Surrogate-model predictions

Formula  Functional  Remark  Work of separation [J/m²]
C15 YNi$_2$ (100)/orthorhombic BiVO$_4$ (010) junction  surrogate r²SCAN+rVV10  this method failed a lab check: work of separation  2.09
monoclinic Nb$_6$C$_5$ (021)/hexagonal Nb$_2$AlC (0001) junction  surrogate r²SCAN+rVV10  -  3.79
hexagonal V$_2$AlC (0001)/trigonal MgBe$_2$N$_2$ (10$\bar{1}$1) junction  surrogate r²SCAN+rVV10  this method failed a lab check: work of separation  1.7
cubic Fe (110)/tetragonal LaCuOS (001) junction  surrogate r²SCAN+rVV10  this method failed a lab check: work of separation  1.87
Ni (111)–WO$_3$ (001) (monoclinic tungsten trioxide structure) interface  surrogate r²SCAN+rVV10  this method failed a lab check: a work of adhesion's change between two substrates  0.95
orthorhombic CaAg (001)/cubic La (100) junction  surrogate r²SCAN+rVV10  -  1.56
cubic LaSe (100)/tetragonal Sr$_2$Nb$_5$O$_9$ (001) junction  surrogate r²SCAN+rVV10  -  2.11
hexagonal Ti$_2$InN (10$\bar{1}$0)/chalcopyrite AgAlTe$_2$ (101) junction  surrogate r²SCAN+rVV10  this method failed a lab check: work of separation  0.91
Pm-3m Rb3AuO(110) on Pnma YScO3(001)  surrogate r²SCAN+rVV10  -  1.1
rock-salt LaBi (100)/rock-salt LiI (100) junction  surrogate r²SCAN+rVV10  this method failed a lab check: work of separation  0.31
tetragonal Pd$_4$S (110)/tetragonal TaO$_2$ (100) junction  surrogate r²SCAN+rVV10  -  1.59
P63/mmc Lu(10-11) on P-3m1 SrMg2N2(0001)  surrogate r²SCAN+rVV10  this method failed a lab check: work of separation  1.95
trigonal CaO$_2$H$_2$ (0001)/cubic C (110) junction  surrogate r²SCAN+rVV10  -  0.48
trigonal Sb$_2$Te (0001)/monoclinic Ir$_4$Si$_5$ (10$\bar{1}$) junction  surrogate r²SCAN+rVV10  -  1.06
tetragonal MnPd (001)/orthorhombic CaAg (010) junction  surrogate r²SCAN+rVV10  -  2
orthorhombic PdSi (011)/antifluorite K$_2$S (110) junction  surrogate r²SCAN+rVV10  this method failed a lab check: work of separation  1.03